Values estimated by a neural network for materials that may not exist (not first-principles results):

| crystal | functional | remark | interface separation energy [J/m2] |
|---|---|---|---|
| Bi(0001) on a LaOCl(001) substrate | ML-r2SCAN+rVV10 | this method failed a lab check | 0.24 |
| Pb(001) on a SrHfO₃(001) substrate | ML-r2SCAN+rVV10 | this method failed a lab check | 0.55 |
| Ni(001) on an YTaO₄(010) substrate | ML-r2SCAN+rVV10 | this method failed a lab check | 1.15 |
| CuPd(110) on a TiSi-terminated Ti₅Si₃(0001) substrate | ML-r2SCAN+rVV10 | this method failed a lab check | 3.87 |
| CuPd(110) on a KCl(001) substrate | ML-r2SCAN+rVV10 | this method failed a lab check | 0.52 |
| Al₃Sc(111) on a Zr-terminated CaZrO₃(010) substrate | ML-r2SCAN+rVV10 | this method failed a lab check | 1.32 |
| Na(110) on a LaScO₃(001) substrate | ML-r2SCAN+rVV10 | this method failed a lab check | 0.63 |
| TiAl(101) on a MoO₂(010) substrate | ML-r2SCAN+rVV10 | this method failed a lab check | 3.31 |